According to ML-r²SCAN, ScTiRh6 in Fm-3m has a longitudinal speed of sound of 6.16 km s⁻¹. At the ML-r²SCAN level, orthorhombic As₂F₉N in Amm2 shows a longitudinal speed of sound of 2.71 km s⁻¹. According to ML-r²SCAN, tetragonal Hf₃Mg₈Ru₄Sc₃ in P4/mmm has a longitudinal speed of sound of 4.74 km s⁻¹. According to ML-r²SCAN, monoclinic BeCNa₂O₄ in P2₁/c has a longitudinal speed of sound of 6.71 km s⁻¹. At the ML-r2SCAN+U level, monoclinic Cd₃CrO₁₆PS₃ in P2/m shows a longitudinal speed of sound of 5.10 km s⁻¹. According to ML-r2SCAN+rVV10, tetragonal BiIn₂S₄ in P4/nnc has a longitudinal speed of sound of 2.95 km s⁻¹. According to ML-r²SCAN, tetragonal Ir₄Ni₁₅Pd₂W₃ in P4/mmm has a longitudinal speed of sound of 5.36 km s⁻¹. At the ML-r²SCAN level, tetragonal CaGe₂PtRh in I4̄m2 shows a longitudinal speed of sound of 4.50 km s⁻¹. According to ML-r²SCAN, cubic Au₄Bi₃Rh in Pm3̄m has a longitudinal speed of sound of 3.02 km s⁻¹. At the ML-r²SCAN level, Ac3BeCdSn2As7 in I-4 shows a longitudinal speed of sound of 3.84 km s⁻¹. According to ML-r²SCAN, Mn5Co3Cu2Pt20 in Cmmm has a longitudinal speed of sound of 4.49 km s⁻¹. According to ML-r²SCAN, Ba6InGaIr in P-62m has a longitudinal speed of sound of 2.35 km s⁻¹.